Machine-learning estimates, not calculations

## quartz (SiO2) (space group P3221), As on Si's site next to B on Si's site
surrogate HSE06 results
binding energy for all-neutral constituents: 3.99 eV

## wurtzite GaN (space group P63mc), N_i defect next to a single F atom replacing N
ML-HSE06 results
binding energy for E_F pinned at the valence band's top: -1.6 eV

## β-Ga2O3 (space group C2/m), interstitial N beside Be at a Ga site
ML-estimated HSE06 results
fixed-charge binding energy (q = +3): 1.29 eV

## wurtzite ZnO (space group P63mc), P on O's site next to interstitial Ni
ML-predicted HSE06 results
binding energy of the +2 complex: 0.62 eV

## monoclinic HfO2 (space group P21/c), F_O-La_Hf pair
ML-predicted HSE06 results
binding energy in the neutral charge state: 5.35 eV

## 4H-SiC, Si on the C sublattice as a nearest neighbour of the Cu interstitial
estimated HSE06 results
reaction energy gain for Si_C(0) + Cu_i(-1) → Si_C–Cu_i(-1): 0.47 eV

## anatase (TiO2), N replacing O next to vanadium at an interstitial site
ML-HSE06 results
binding energy (positive if they attract) (between neutral defects): 2.24 eV

## sapphire (Al2O3), Ga on Al's site next to interstitial Ni
estimated HSE06 results
complex binding energy with E_F at the conduction band's bottom: 0.75 eV

## monoclinic ZrO2 (space group P21/c), C_Zr-Nb_Zr pair
ML-estimated HSE06 results
pair binding energy at total charge +3: 0.2 eV

## c-Si, Mg at a Si site paired with a Cl interstitial
ML-HSE06 results
binding energy, neutral complex from neutral partners: 2.26 eV

## zinc-blende InP (space group F-43m), Sn on In's site next to Ti on In's site
estimated HSE06 results
binding energy of the complex formed via Sn_In(+1) + Ti_In(+1) → Sn_In–Ti_In(+2): -0.28 eV

## cubic CaF2, substitutional gallium impurity at the calcium site complexed with vanadium in an interstitial position
surrogate HSE06 hybrid DFT results
association energy (positive = bound) for (Ga_Ca–vanadium_i)′ formed from Ga_Ca′ + vanadium_i^{×}: 1.56 eV

## beta-Si3N4 (space group P63/m), complex of a Mg atom occupying a Si site and a Na_i interstitial
surrogate HSE06 results
binding energy (positive if they attract) (between neutral defects): 5.69 eV

## diamond-cubic Ge, extra, interstitial Li atom paired with interstitial Li
estimated HSE06 results
reaction energy gain for Li_i(+1) + Li_i(+1) → Li_i–Li_i(+2): -0.24 eV

## bixbyite Y2O3, F_i defect with the Cl_O substitutional defect as its nearest neighbour
ML-estimated HSE06 results
binding energy (Fermi level at the conduction band's bottom): 0.24 eV

## bixbyite In2O3 (space group Ia-3), Be-on-In substitution in the first coordination shell of substitutional Al on the In site
ML-HSE06 results
binding energy of the pair in charge state 0: 0.15 eV

## h-BN, nearest-neighbour pair of the Ti_B substitutional defect and one P atom in place of a host N atom
surrogate HSE06 results
energy gain upon P_N(0) + Ti_B(-1) → P_N–Ti_B(-1): 1.19 eV

## zinc-blende GaP (space group F-43m), one Li atom in an interstitial position and the Mg_Ga substitutional defect side by side
surrogate HSE06 results
neutral complex dissociation energy: 2.71 eV

## α-quartz GeO2, 1NN complex of one Mg atom in place of a host Ge atom with the Be_i defect
ML-estimated HSE06 results
charge-conserving binding energy for Mg_Ge(-1) + Be_i(+2) → Mg_Ge–Be_i(+1): 2.79 eV

## InGaZnO4 (space group P2/m), Zn replacing a Ga atom beside Ta in place of one In atom, an ordered alloy
surrogate HSE06 results
binding energy with pair and constituents neutral: 3.05 eV

## HfZrO4 (space group Pc), W in place of one Hf atom beside S in place of one O atom, an ordered alloy
ML-estimated HSE06 results
binding energy (attraction positive) for S_O(0) + W_Hf(0) → S_O–W_Hf(0): 0.62 eV

## wurtzite AlN, Ag_Al-Ti_Al complex
ML-predicted HSE06 results
fixed-charge binding energy (q = -1): 1.31 eV

## zinc-blende SiGe, extra Co atom between lattice sites and a vacant Si site on neighbouring sites, an ordered alloy
estimated HSE06 results
binding energy (positive if they attract) (between neutral defects): 1.88 eV

## sinoite (Si2N2O), extra Cr atom between lattice sites with the N-on-O substitution as its nearest neighbour
ML-estimated HSE06 results
fixed-charge binding energy for N_O(-1) + Cr_i(0) → N_O–Cr_i(-1): 0.51 eV